Machine-learning estimates, not calculations

compound, space group, case, theory, remark, result
3C-SiC, -, N_Si bound to a nearest-neighbour Si vacancy in the +2 charge state, estimated HSE06, -, long-range migration barrier 7.07 eV
diamond, -, Si on the C site paired with a C_i interstitial, estimated HSE06, shallow levels aren't counted, -1/-2 ionization level above the VBM 4.59 eV
wurtzite AlN, -, "Cl_N substitution next to an extra, interstitial C atom", ML-HSE06, -, equilibrium binding energy at mid-gap 1.33 eV
polar orthorhombic HfO2, Pca21, complex of a niobium atom occupying a hafnium site and rhenium substituting for hafnium, estimated HSE06, -, stabilization energy of the pair in Nb_Hf(-2) + Re_Hf(-4) → Nb_Hf–Re_Hf(-6) -0.41 eV
diamond cubic Si, -, La replacing a Si atom beside As in place of one Si atom, estimated HSE06, -, binding energy (positive if they attract) (As_Si(+1) + La_Si(-1) → As_Si–La_Si(0)) 1 eV
monoclinic ZrO2, -, Ba substituting for Zr paired with Ga occupying one Zr site at nearest-neighbour distance, ML-predicted HSE06, -, binding energy of the neutral pair 1.72 eV
β-Ga2O3, -, Si substituting for Ga with an interstitial Fe atom as its nearest neighbour, ML-predicted HSE06, -, association energy for Si_Ga(+1) + Fe_i(+2) → Si_Ga–Fe_i(+3) -0.74 eV
rutile SnO2, P42/mnm, first-neighbour pair formed by Na occupying one Sn site and Lu occupying one Sn site, ML-estimated HSE06, -, fixed-charge binding energy (q = -4) -1.14 eV